## Bi₄Se₃(0001) deposited on Sr₂Nb₅O₉(001)
ML-r2SCAN+rVV10 results
contact potential V_c: 2.33 eV

## Fm-3m Ni(100) on Fddd TiGe2(111)
ML-r2SCAN+rVV10 results
contact potential V_c: 0.59 eV

## TaB(010) deposited on ZrMo₂(110), lattice match 2
ML-r2SCAN+rVV10 results
contact potential V_c: 0.54 eV

## LiZn(100) deposited on ThTe(110)
ML-r2SCAN+rVV10 results
contact potential V_c: 0.87 eV

## I41/amd Sn(100) on I4/mmm TiAl3(001)
ML-r2SCAN+rVV10 results
contact potential V_c: -0.21 eV

## Pd₅B₂(100) deposited on Y₂BiO₂(001), lattice match 2
ML-r2SCAN+rVV10 results
contact potential V_c: 0.53 eV

## Pm-3m YMg(111) on Cmcm NiB(010)
ML-r2SCAN+rVV10 results
contact potential V_c: -2.41 eV

## ZrAl₃(001) deposited on Bi₃Se₄(0001)
ML-r2SCAN+rVV10 results
contact potential V_c: -0.59 eV

## Pt₃Ge(211) deposited on Ta₂Ni(211)
ML-r2SCAN+rVV10 results
contact potential V_c: 0.88 eV

## Fm-3m LaMg3(110) on P6/mmm TlB2(10-11)
ML-r2SCAN+rVV10 results
contact potential V_c: -0.38 eV

## Pnnm CrB4(100) on Pmn21 WTe2(001)
ML-r2SCAN+rVV10 results
contact potential V_c: -0.71 eV

## Al(110) deposited on ZrTe₃(001)
ML-r2SCAN+rVV10 results
contact potential V_c: -0.82 eV

## P63/mmc Zr(10-10) on Pm-3m Po(100)
ML-r2SCAN+rVV10 results
contact potential V_c: -0.79 eV

## R-3m Sb(01-15) on Fm-3m Co(100)
ML-r2SCAN+rVV10 results
contact potential V_c: -0.30 eV

## LaCu₂(101̄1) deposited on Cu₆Sn₅(110)
ML-r2SCAN+rVV10 results
contact potential V_c: -1.32 eV

## RuAl(111) deposited on Ir(111)
ML-r2SCAN+rVV10 results
contact potential V_c: -1.07 eV

## C2/m Ni3Sn4(20-1) on Pm-3m TaIr3(111)
ML-r2SCAN+rVV10 results
contact potential V_c: -0.94 eV

## Zr₃O(101̄1) deposited on Ti₃SiC₂(0001)
ML-r2SCAN+rVV10 results
contact potential V_c: -1.77 eV

## Fm-3m Co2FeAl(111) on Pm-3m YMg(110), fit 2
ML-r2SCAN+rVV10 results
contact potential V_c: 0.35 eV

## Cu₆Sn₅(110) deposited on TiAl(101)
ML-r2SCAN+rVV10 results
contact potential V_c: 0.03 eV

## ThP(100) deposited on HfTe₅(010)
ML-r2SCAN+rVV10 results
contact potential V_c: -1.69 eV

## P63/mcm Hf5Si3(10-10) on Fm-3m Pd(111)
ML-r2SCAN+rVV10 results
contact potential V_c: -1.48 eV

## Fm-3m Al(100) on Fm-3m La(100), fit 4
ML-r2SCAN+rVV10 results
contact potential V_c: 1.54 eV

## Fm-3m HoTe(100) on Im-3m W(100), fit 3
ML-r2SCAN+rVV10 results
contact potential V_c: -1.06 eV